Surrogate-model predictions

ML-estimated r2SCAN predicts that C-site Ca with an adjacent C vacancy with charge -2 in SiC (P63mc) (4H) has a diffusion barrier of 4.35 eV.
ML-estimated r2SCAN gives interstitially diffusing Mo, q = +1 in zinc-blende GaSb a rate-limiting migration barrier of 1.05 eV.
estimated HSE06 gives beryllium in place of one gallium atom paired with lanthanum replacing a gallium atom in β-Ga2O3 (C2/m) a neutral-state association energy of 0.61 eV.
surrogate HSE06 gives a nearest-neighbor pair of Ca in place of one Zr atom and an As_Zr substitution in baddeleyite (ZrO2) a binding energy of the complex formed via As_Zr(-1) + Ca_Zr(-2) → As_Zr–Ca_Zr(-3) of -0.02 eV.
ML-estimated HSE06 gives the Na_i-O_i complex in hexagonal La2O3 (P-3m1) a binding energy (positive if they attract) (between neutral defects) of 2.56 eV.
surrogate HSE06 predicts that the nearest-neighbour pair of one La atom in place of a host Al atom and the P_La substitutional defect in rhombohedral LaAlO3 has a defect-pair binding energy for La_Al(+1) + P_La(+2) → La_Al–P_La(+3) of 0.74 eV.
ML-estimated HSE06 predicts that Y on the Hf sublattice adjacent to Ni at an interstitial site in monoclinic HfO2 (remark: shallow levels aren't counted) has a +1/0 level below the conduction band minimum of 3.2 eV.
estimated HSE06 predicts that the Mg_Si-O_Si pair in α-quartz SiO2 has a binding energy for Mg_Si(-2) + O_Si(0) → Mg_Si–O_Si(-2) of 1.48 eV.
surrogate HSE06 gives the interstitial Pd atom in charge state +1 in Y3Al5O12 (garnet) a diffusion barrier of 0.55 eV.
ML-estimated r2SCAN gives mobile interstitial I with charge +3 in silicon a migration barrier of 2.03 eV.
ML-r2SCAN predicts that S substituting Ta and migrating via a Ta vacancy in Ta (Im-3m) (bcc) has an energy barrier for diffusion (excluding formation) of 1.07 eV.
ML-predicted HSE06 gives F substituting for Ge paired with La on the Ge site in alpha-Ge a complex binding energy, F_Ge(-1) + La_Ge(-1) → F_Ge–La_Ge(-2) of 1.96 eV.
ML-HSE06 gives Hf on the Ga site paired with interstitial O in zinc-blende GaAs a charge-conserving binding energy for Hf_Ga(+1) + O_i(0) → Hf_Ga–O_i(+1) of 0.36 eV.
estimated HSE06 gives Zn on Mo's site next to interstitial Cu in 2H-MoS2 (P63/mmc) a binding energy associated with Zn_Mo(-2) + Cu_i(+1) → Zn_Mo–Cu_i(-1) of 1.29 eV.
ML-estimated HSE06 gives a nitrogen interstitial beside a Si_In substitution in zinc-blende InP a binding energy of the pair in charge state +1 of 0.51 eV.
ML-estimated HSE06 predicts that one Na atom in place of a host Sn atom and Hf occupying one Sn site side by side in rutile SnO2 (P42/mnm) has a binding energy at E_F = mid-gap of 0.59 eV.